Machine-learning estimates, not calculations

MgAu(111)/Cs2GeF6(111) interface
functional: ML-r²SCAN+rVV10
remark: this method failed a lab check: work of separation
work of interfacial separation: 0.3 J m⁻²

TaP(001)/Pt(110) interface
functional: ML-r²SCAN+rVV10
work of interfacial separation: 5.63 J m⁻²

Sb2Te(0001)/Ni2In3(01-11) interface
functional: ML-r²SCAN+rVV10
work of interfacial separation: 0.93 J m⁻²

AgLaOS(001)/BaSnO3(110) interface
functional: ML-r²SCAN+rVV10
work of interfacial separation: 1.01 J m⁻²

TbZn(110)/CaGeN2(110) interface
functional: ML-r²SCAN+rVV10
remark: this method failed a lab check: work of separation
work of interfacial separation: 2.21 J m⁻²

Ta2Si(112)/Mg(10-11) interface
functional: ML-r²SCAN+rVV10
work of interfacial separation: 2.35 J m⁻²

Tl(0001)/BaF2(111) interface
functional: ML-r²SCAN+rVV10
remark: this method failed a lab check: work of separation
work of interfacial separation: 0.32 J m⁻²

hexagonal NbN(10-10)/BiTaO4(010) interface
functional: ML-r²SCAN+rVV10
remark: this method failed a lab check: work of separation
work of interfacial separation: 0.41 J m⁻²